Within ML-r²SCAN+rVV10, a-Pb0.35Ge0.28Ti0.21B0.16O1.57 (remark: a learned potential made the glass) is found to have a tensile modulus of 46.3 GPa.

single-layer GaTe supported on Ir(110) was studied in ML-r²SCAN+rVV10 with HSE06 band edges (remark: this method failed a lab check), where its n-type Schottky barrier equals 0.85 eV.

Within ML-r²SCAN, the largely disordered CuTi/a-ZrO2 interface (remark: a learned potential made the glass; this method failed a lab check) is found to have a Φ_m,eff of 3.71 eV.

Within ML-HSE, Mn2SrNa2O6 (C2/m) is found to have an estimated band-gap energy of 3.48 eV.

Within ML-r²SCAN, the neutral O vacancy in InPd2O4 (I4_1/a) (O-rich) is found to have a defect formation enthalpy ΔH_f of 2.16 eV.

RuAl(110) on ZnF2(100) (rutile structure) was studied in ML-r²SCAN+rVV10 with HSE06 band edges, where its n-type Schottky barrier equals 1.53 eV.

amorphous As26Ag11Se63 was studied in ML-r²SCAN+rVV10 (remark: a learned potential made the glass), where its ΔE_f equals -0.01 eV per atom.

Within ML-r²SCAN+rVV10, C3H11N11O3 (P-1) is found to have a conduction-band effective mass of 12.7 m_e.